an ML model of the study of a defect (r2SCAN, against HSE06's band edges) gives a copper interstitial in trigonal Ca3Al3SbSi2O14 [P321, No. 150] (remark: further charges may be stable) a defect formation energy at mid-gap under the most favorable growth conditions of 2.17 eV.

an ML model of the study of a defect (r2SCAN+rVV10, against HSE06's band edges) predicts that a hydrogen interstitial in tetragonal SrCu2SiSe4 [I-42m, No. 121] (remark: further charges may be stable) has a defect formation energy at mid-gap under the most favorable growth conditions of 1.22 eV.

ML-r2SCAN+rVV10 with HSE06 band edges predicts that a silver vacancy in tetragonal ordered AgGa0.5Al0.5Se2 [I-4, No. 82] (in the growth that favours it most) (remark: further charges may be stable) has an E_form (E_F at midgap) of -0.01 eV.

ML-r2SCAN with HSE06 band edges predicts that chlorine incorporated on the oxygen sublattice in monoclinic barium bismuth oxide (Ba2Bi2O5) [P2_1/c, No. 14] (in the growth that favours it most) (remark: further charges may be stable) has an E_form (E_F at midgap) of 1.32 eV.

ML-r2SCAN with HSE06 band edges gives La on Ca's site in CaB4S7 [Pmn21] (in the growth that favours it most) (remark: further charges may be stable) an E_form (E_F at midgap) of 0.54 eV.

ML-r2SCAN+rVV10 with HSE06 band edges predicts that N on S's site in SrLaAgSe2S [Cmcm] (in the growth that favours it most) (remark: further charges may be stable) has an E_form (E_F at midgap) of 3.58 eV.

ML-r2SCAN with HSE06 band edges predicts that P on As's site in B2AsP [Cmmm] (in the growth that favours it most) (remark: further charges may be stable) has an E_form (E_F at midgap) of 0.06 eV.

ML-r2SCAN with HSE06 band edges gives a calcium interstitial in orthorhombic LiCa(CO3)(OH) [Pmn2_1, No. 31] (in the growth that favours it most) (remark: further charges may be stable) an E_form (E_F at midgap) of 4.78 eV.

an ML model of the study of a defect (r2SCAN, against HSE06's band edges) gives sodium incorporated on the beryllium sublattice in tetragonal lithium beryllium indium telluride (LiBe2InTe4) [I-4, No. 82] (remark: further charges may be stable) a defect formation energy at mid-gap under the most favorable growth conditions of 0.78 eV.

ML-r2SCAN+rVV10 with HSE06 band edges predicts that an arsenic vacancy in monoclinic V16AsSe15 [Cm, No. 8] (in the growth that favours it most) (remark: further charges may be stable) has an E_form (E_F at midgap) of 1.87 eV.

ML-r2SCAN with HSE06 band edges predicts that Na on Y's site in Y2ZnS4 [Pnma] (in the growth that favours it most) (remark: further charges may be stable) has an E_form (E_F at midgap) of 0.58 eV.

ML-r2SCAN with HSE06 band edges predicts that Se vacancy in Cu2GeCSe4 [I-4] (in the growth that favours it most) (remark: further charges may be stable) has an E_form (E_F at midgap) of 1.64 eV.

ML-r2SCAN with HSE06 band edges predicts that zinc incorporated on the phosphorus sublattice in monoclinic KMg2PTe [C2/m, No. 12] (in the growth that favours it most) (remark: further charges may be stable) has an E_form (E_F at midgap) of 2.10 eV.

ML-r2SCAN with HSE06 band edges gives Cu on S's site in LaS2 [Pnma] (in the growth that favours it most) (remark: further charges may be stable) an E_form (E_F at midgap) of 1.21 eV.

ML-r2SCAN with HSE06 band edges gives tellurium incorporated on the phosphorus sublattice in hexagonal calcium indium phosphide (CaIn2P2) [P6_3/mmc, No. 194] (in the growth that favours it most) (remark: further charges may be stable) an E_form (E_F at midgap) of 1.51 eV.

ML-r2SCAN with HSE06 band edges gives a carbon interstitial in monoclinic gold gallium sulfide (AuGaS2) [Cc, No. 9] (in the growth that favours it most) (remark: further charges may be stable) an E_form (E_F at midgap) of 4.17 eV.

ML-r2SCAN with HSE06 band edges predicts that potassium incorporated on the barium sublattice in hexagonal Ba3(BO3)As [P6_3/mmc, No. 194] (in the growth that favours it most) (remark: further charges may be stable) has an E_form (E_F at midgap) of -0.28 eV.

ML-r2SCAN with HSE06 band edges gives a silicon interstitial in X1-Tm2SiO5 (in the growth that favours it most) (remark: further charges may be stable) an E_form (E_F at midgap) of 3.15 eV.

ML-r2SCAN with HSE06 band edges gives bromine incorporated on the oxygen sublattice in monoclinic NaYbP2O7 [P2_1/c, No. 14] (in the growth that favours it most) (remark: further charges may be stable) an E_form (E_F at midgap) of 1.79 eV.

ML-r2SCAN+rVV10 with HSE06 band edges gives an antimony antisite on the arsenic site in monoclinic ordered Mg3SbAs0.5P0.5 [P2_1/c, No. 14] (in the growth that favours it most) (remark: further charges may be stable) an E_form (E_F at midgap) of 0.25 eV.

an ML model of the study of a defect (r2SCAN+rVV10, against HSE06's band edges) predicts that a lithium interstitial in cubic ordered Mg0.75Zn0.25Se [P-43m, No. 215] (remark: further charges may be stable) has a defect formation energy at mid-gap under the most favorable growth conditions of -0.10 eV.

ML-r2SCAN with HSE06 band edges predicts that a bismuth antisite on the tellurium site in orthorhombic silver bismuth telluride (Ag5BiTe4) [Cmc2_1, No. 36] (in the growth that favours it most) (remark: further charges may be stable) has an E_form (E_F at midgap) of 0.77 eV.

an ML model of the study of a defect (r2SCAN+rVV10, against HSE06's band edges, with one trapped carrier's self-interaction removed) gives phosphorus incorporated on the sulfur sublattice in orthorhombic cadmium beryllium sulfide (CdBeS2) [Pna2_1, No. 33] (remark: further charges may be stable) a defect formation energy at mid-gap under the most favorable growth conditions of 0.94 eV.

ML-r2SCAN with HSE06 band edges predicts that chlorine incorporated on the oxygen sublattice in ilmenite KSbO3 (in the growth that favours it most) (remark: further charges may be stable) has an E_form (E_F at midgap) of 1.25 eV.

ML-r2SCAN with HSE06 band edges predicts that chromium incorporated on the aluminum sublattice in orthorhombic LiMgAl4V6O16 [C222_1, No. 20] (in the growth that favours it most) (remark: further charges may be stable) has an E_form (E_F at midgap) of 0.15 eV.

ML-r2SCAN with HSE06 band edges predicts that interstitial O in Sc2Si2O7 [P21/c] (in the growth that favours it most) (remark: further charges may be stable) has an E_form (E_F at midgap) of 2.04 eV.

ML-r2SCAN with HSE06 band edges predicts that aluminum incorporated on the silicon sublattice in tetragonal AgCuCdSiS4 [I-4, No. 82] (in the growth that favours it most) (remark: further charges may be stable) has an E_form (E_F at midgap) of 0.32 eV.

ML-r2SCAN+rVV10 with HSE06 band edges predicts that a zinc vacancy in tetragonal barium zinc cadmium sulfide (BaZnCd2S4) [I-42m, No. 121] (in the growth that favours it most) (remark: further charges may be stable) has an E_form (E_F at midgap) of 1.30 eV.

an ML model of the study of a defect (r2SCAN+rVV10, against HSE06's band edges) predicts that carbon incorporated on the phosphorus sublattice in monoclinic strontium phosphide (Sr3P2) [C2/m, No. 12] (remark: further charges may be stable) has a defect formation energy at mid-gap under the most favorable growth conditions of 2.62 eV.

ML-r2SCAN with HSE06 band edges predicts that iron incorporated on the niobium sublattice in orthorhombic aluminum niobium oxide (Al3NbO6) [Cmcm, No. 63] (in the growth that favours it most) (remark: further charges may be stable) has an E_form (E_F at midgap) of 1.07 eV.

ML-r2SCAN with HSE06 band edges gives hydrogen incorporated on the tantalum sublattice in monoclinic tantalum oxide (Ta2O5) [C2/c, No. 15] (in the growth that favours it most) (remark: further charges may be stable) an E_form (E_F at midgap) of 4.20 eV.

ML-r2SCAN+rVV10 with HSE06 band edges gives aluminum incorporated on the magnesium sublattice in tetragonal ordered Zn0.8Mg0.2Se [I-4, No. 82] (in the growth that favours it most) (remark: further charges may be stable) an E_form (E_F at midgap) of -0.43 eV.